Estimates, from a fitted model

For each compound: ML-estimated volume per atom V₀ [Å³]; ML-estimated formation energy [eV/atom]
KLi2Ga2B3O9: 11.33 -2.51
SbErRh: 20.6 -1.02
Nd5Ta3: 27.2 0.06
RbCrS3: 25.2 -0.94
EuAl3B4O12: 8.99 -3.13
Hf2N2Se: 14.96 -1.89
AgHfCuF7: 13.57 -2.78
SrTa1.2Nb0.8Bi2O9: 13.73 -2.52
GdTaTe3: 28.1 -0.96
InBi2ClO4 [No. 123]: 16.16 -1.51
Gd3Ge3Cl2: 23.4 -1.42
Rb3AlAs2: 35.1 -0.64
Gd3AlFeS7: 20.7 -1.86
CsNd2Br7: 34.0 -2.25
NdCu2C2: 13.77 -0.11
DyBaO3: 16.37 -3.31